Formula	Symmetry	Method	Predicted VBM–CBM gap [eV]
OsBi₂O₅	Immm, #71	ML-r²SCAN+rVV10	0.00
YCaKCl₆	P-31c, #163	ML-r²SCAN+rVV10	5.82